Within ML-r²SCAN, monoclinic VSr2Cl6 (P21/c) is found to have a shear modulus of 13 GPa.
The (2-1-12) surface of Li3BiS3 (P-31m) was studied in ML-r²SCAN, where its ionization potential equals 5.2 eV.
Ni3B/diamond(110) was studied in ML-r²SCAN, where its interface energy equals 4.0 J/m².
Within ML-r²SCAN, LaLuIr4 (F-43m) is found to have a shear modulus of 76 GPa.
A neutral vacancy on the Fe sublattice in monoclinic Ir3FeW2 (P21/m) (under iron-rich conditions) was studied in ML-r²SCAN, where its defect formation energy equals 2.3 eV.
orthorhombic Cd2HgMgS4 (Pmn21) was studied in ML-r2SCAN+rVV10 (remark: without LO-TO splitting), where its top optical phonon equals 351 cm⁻¹.
A neutral vacancy on the Pd sublattice in tetragonal AlPd4 (I4/m) (under palladium-rich conditions) was studied in ML-r²SCAN, where its defect formation energy equals 1.3 eV.
Within ML-r2SCAN+rVV10 with HSE06 band edges, C replacing O in tetragonal AgCsO (I4/mmm) (remark: further charges may be stable) is found to have a transition level above valence band (0/-1) of 2.5 eV.